# Surrogate-model predictions for possibly hypothetical materials (not simulated directly)

Calculations on amorphous GaGeSe (atomic ratio Ga:Ge:Se = 13:34:53) with ML-HSE06 hybrid DFT (remark: a learned potential made the glass) yield an estimated band gap E_g excluding band-tail states of 2.03 eV. With ML-r2SCAN with HSE06's shift, we obtain for amorphous NaGeSe (atomic ratio Na:Ge:Se = 51:26:23) (remark: a learned potential made the glass; this method failed a lab check) an estimated Tauc-plot optical bandgap of 1.61 eV.